Machine-learning estimates, not calculations

P63/mmc Hf(0001) on Fd-3m HfMo2(111) by ML-estimated r2SCAN+rVV10 => work of separation 5.99 J/m²